Task: estimate the ML model of a dielectric-dependent hybrid + spin-orbit coupling result for AgNbO3/Ba0.5Pb0.5SnO3 on YGa0.75Lu0.25O3(001) (remark: this method failed a lab check).
Answer: conduction band offset (Ba₀.₅Pb₀.₅SnO₃ relative to AgNbO₃) 0.43 eV

Task: estimate the ML model of a dielectric-dependent hybrid + spin-orbit coupling result for the KNbO₃–BiInO₃ heterointerface on a (001) Ba₀.₅Pb₀.₅Hf₀.₇₅Sn₀.₂₅O₃ substrate (remark: this method failed a lab check).
Answer: conduction band offset (BiInO₃ relative to KNbO₃) 1.10 eV

Q: What does an ML model of a dielectric-dependent hybrid + spin-orbit coupling give for the YScO₃–CaHfO₃ heterointerface on a (001) SrTiO₃ substrate (remark: this method failed a lab check)?
A: The conduction band offset (CaHfO₃ relative to YScO₃) is -0.55 eV.

Q: What does an ML model of a dielectric-dependent hybrid + spin-orbit coupling give for the BaSnO₃–CaZrO₃ heterointerface on a (001) SrHfO₃ substrate (remark: this method failed a lab check)?
A: The conduction band offset (CaZrO₃ relative to BaSnO₃) is 3.01 eV.

Task: estimate the ML model of a dielectric-dependent hybrid + spin-orbit coupling result for PbSn0.5Ti0.5O3/LaScO3 on LaScO3(001) (remark: this method failed a lab check).
Answer: conduction band offset (LaScO₃ relative to PbSn₀.₅Ti₀.₅O₃) 2.27 eV

Task: estimate the ML model of a dielectric-dependent hybrid + spin-orbit coupling result for the β-(Al₀.₁₂₅Ga₀.₈₇₅)₂O₃–β-Al₀.₅In₀.₅GaO₃ heterointerface on a (−201) β-Al₁.₅Ga₀.₅O₃ substrate (remark: this method failed a lab check).
Answer: conduction band offset (β-Al₀.₅In₀.₅GaO₃ relative to β-Al₀.₂₅Ga₁.₇₅O₃) -0.23 eV

Task: estimate the ML model of a dielectric-dependent hybrid + spin-orbit coupling result for the KNbO₃–K₀.₅Ag₀.₅TaO₃ heterointerface on a (001) BaSn₀.₅Ti₀.₅O₃ substrate (remark: this method failed a lab check).
Answer: conduction band offset (K₀.₅Ag₀.₅TaO₃ relative to KNbO₃) 0.71 eV

Task: estimate the ML model of a dielectric-dependent hybrid + spin-orbit coupling result for the β-Al₁.₂₅In₀.₅Ga₀.₂₅O₃–β-Al₀.₅In₀.₅GaO₃ heterointerface on a (−201) β-Al₀.₇₅In₀.₅Ga₀.₇₅O₃ substrate (remark: this method failed a lab check).
Answer: conduction band offset (β-Al₀.₅In₀.₅GaO₃ relative to β-Al₁.₂₅In₀.₅Ga₀.₂₅O₃) -0.49 eV

Task: estimate the ML model of a dielectric-dependent hybrid + spin-orbit coupling result for the Ba₀.₅Sr₀.₅Hf₀.₂₅Ti₀.₇₅O₃–NaTa₀.₂₅Sb₀.₇₅O₃ heterointerface on a (001) SrTiO₃ substrate (remark: this method failed a lab check).
Answer: conduction band offset (NaTa₀.₂₅Sb₀.₇₅O₃ relative to Ba₀.₅Sr₀.₅Hf₀.₂₅Ti₀.₇₅O₃) -0.09 eV

Q: What does an ML model of a dielectric-dependent hybrid + spin-orbit coupling give for KNbO3/LaGa0.5In0.5O3 on PrScO3(001) (remark: this method failed a lab check)?
A: The conduction band offset (LaGa₀.₅In₀.₅O₃ relative to KNbO₃) is 2.25 eV.

Q: What does an ML model of a dielectric-dependent hybrid + spin-orbit coupling give for the SrHf₀.₅Ti₀.₅O₃–LaAl₀.₇₅Sc₀.₂₅O₃ heterointerface on a (001) Ba₀.₅Ca₀.₅TiO₃ substrate (remark: this method failed a lab check)?
A: The conduction band offset (LaAl₀.₇₅Sc₀.₂₅O₃ relative to SrHf₀.₅Ti₀.₅O₃) is 1.46 eV.

Q: What does an ML model of a dielectric-dependent hybrid + spin-orbit coupling give for the NaNbO₃–AgTaO₃ heterointerface on a (001) PbTiO₃ substrate (remark: this method failed a lab check)?
A: The conduction band offset (AgTaO₃ relative to NaNbO₃) is 0.51 eV.